Estimated by a model fitted to DFT

wurtzite AlN (P63mc), Mg on Al's site next to interstitial Cr by surrogate HSE06 hybrid DFT (remark: shallow levels aren't counted) → (+/2+) level's depth below the conduction band minimum 4.75 eV
zinc-blende GaAs (F-43m), interstitial F next to interstitial F by estimated HSE06 hybrid DFT (remark: shallow levels aren't counted) → (2−/0) level's depth below the conduction band minimum 0.58 eV
monoclinic zirconia, B–Be complex (B_{Zr}–Beᵢ) by estimated HSE06 hybrid DFT (remark: shallow levels aren't counted) → (2−/−) level's depth below the conduction band minimum 0.18 eV
monoclinic ordered Hf₀.₅Zr₀.₅O₂ (Pc), Mg–P complex (Mg_{Hf}–P_{O}), an ordered alloy by surrogate HSE06 hybrid DFT (remark: shallow levels aren't counted) → (+/3+) level's depth below the conduction band minimum 2.91 eV
alpha-quartz germanium dioxide, Mg–Co complex (Mg_{Ge}–Coᵢ) by ML-HSE06 hybrid DFT (remark: shallow levels aren't counted) → (−/0) level's depth below the conduction band minimum 1.96 eV
HfSiO4 (I41/amd), Re on Si's site next to interstitial vanadium (V, which isn't a vacancy) by surrogate HSE06 hybrid DFT (remark: shallow levels aren't counted) → (0/+) level's depth below the conduction band minimum 2.71 eV
monoclinic hafnium oxide, La–Ni complex (La_{Hf}–Niᵢ) by ML-predicted HSE06 hybrid DFT (remark: shallow levels aren't counted) → (−/0) level's depth below the conduction band minimum 2.19 eV
Si (silicon), Sb–Fe complex (Sb_{Si}–Feᵢ) by ML-predicted HSE06 hybrid DFT (remark: shallow levels aren't counted) → (+/2+) level's depth below the conduction band minimum 0.8 eV
α-alumina, La–Li complex (La_{Al}–Li_{Al}) by ML-HSE06 hybrid DFT (remark: shallow levels aren't counted) → (0/+) level's depth below the conduction band minimum 7.15 eV
bixbyite indium oxide (Ia-3), P–C complex (P_{In}–Cᵢ) by ML-predicted HSE06 hybrid DFT (remark: shallow levels aren't counted) → (+/2+) level's depth below the conduction band minimum 0.34 eV
alpha-tin monoxide, Te–vacancy complex (Te_{O}–V_{Sn}) by ML-HSE06 hybrid DFT (remark: shallow levels aren't counted) → (2−/−) level's depth below the conduction band minimum 0.08 eV
alpha-calcium fluoride, In–vacancy complex (In_{Ca}–V_{Ca}) by ML-estimated HSE06 hybrid DFT (remark: shallow levels aren't counted) → (3−/−) level's depth below the conduction band minimum 0.98 eV
beta-gallium oxide (C2/m), P–W complex (P_{O}–W_{Ga}) by estimated HSE06 hybrid DFT (remark: shallow levels aren't counted) → (−/0) level's depth below the conduction band minimum 0.2 eV
C-type yttrium oxide, C–F complex (C_{Y}–Fᵢ) by ML-HSE06 hybrid DFT (remark: shallow levels aren't counted) → (2−/0) level's depth below the conduction band minimum 1.3 eV
diamond (carbon), Cu–Cu complex (Cuᵢ–Cuᵢ) by estimated HSE06 hybrid DFT (remark: shallow levels aren't counted) → (0/+) level's depth below the conduction band minimum 3.03 eV
2H-tungsten diselenide (P6₃/mmc), Sc–vacancy complex (Sc_{W}–V_{W}) by ML-HSE06 hybrid DFT (remark: shallow levels aren't counted) → (2−/−) level's depth below the conduction band minimum 0.65 eV
InP (indium phosphide), C–Cr complex (C_{P}–Crᵢ) by ML-predicted HSE06 hybrid DFT (remark: shallow levels aren't counted) → (0/+) level's depth below the conduction band minimum 0.52 eV
4H-silicon carbide (P6₃mc), F–Be complex (F_{C}–Beᵢ) by estimated HSE06 hybrid DFT (remark: shallow levels aren't counted) → (0/+) level's depth below the conduction band minimum 0.79 eV
MgO (magnesium oxide), Hf–Sc complex (Hf_{Mg}–Sc_{Mg}) by surrogate HSE06 hybrid DFT (remark: shallow levels aren't counted) → (−/0) level's depth below the conduction band minimum 0.15 eV
α-quartz silica, N–Nb complex (N_{O}–Nb_{Si}) by ML-predicted HSE06 hybrid DFT (remark: shallow levels aren't counted) → (0/+) level's depth below the conduction band minimum 6.06 eV
rhombohedral perovskite lanthanum aluminate, Mo–Cr complex (Mo_{Al}–Crᵢ) by ML-estimated HSE06 hybrid DFT (remark: shallow levels aren't counted) → (0/+) level's depth below the conduction band minimum 1.3 eV
bixbyite scandium oxide, O–P complex (O_{Sc}–P_{Sc}) by ML-predicted HSE06 hybrid DFT (remark: shallow levels aren't counted) → (3−/−) level's depth below the conduction band minimum 1.48 eV
Ge (germanium), Ag–Zn complex (Ag_{Ge}–Zn_{Ge}) by ML-estimated HSE06 hybrid DFT (remark: shallow levels aren't counted) → (2−/−) level's depth below the conduction band minimum 0.42 eV
BN (F-43m), Si on B's site next to Zn on B's site by estimated HSE06 hybrid DFT (remark: shallow levels aren't counted) → (0/+) level's depth below the conduction band minimum 5.49 eV